Estimates only: a machine-learned model predicted what each named method would give, and no value below is a calculation or measurement. Some random noise has been added.

If you need the complex binding energy (sum of the two neutral formation energies minus that of the neutral pair) for the nearest-neighbour pair of B at a site normally held by Ca and one Pt atom in an interstitial position in CaF2 (Fm-3m), ML-HSE06 gives 2.75 eV.
Method: ML-HSE06; property: pairing energy (isolated neutral defects minus neutral pair, positive if bound); structure: a complex of a single Ni interstitial and interstitial Zn at nearest-neighbour separation in bulk 2H-MoS2; value: about 0.9 eV.
Result for the nearest-neighbour pair of Te substituting for Se and the H adatom in monolayer MoSe2, ML-HSE06 level, neutral-pair binding energy (positive when the pair is more stable than its separate neutral parts): -0.1 eV.
[ML-HSE06] The pair dissociation energy (energy needed to split the neutral pair into isolated neutral defects) for a pair of adjacent defects in SiC (P63mc) comprising interstitial O and Cr substituting for Si is 1.6 eV.
In the case of a single Cl interstitial and Ca on the Ce sublattice on neighbouring sites in fluorite CeO2, the neutral-state binding energy from ML-HSE06 is 0.8 eV.
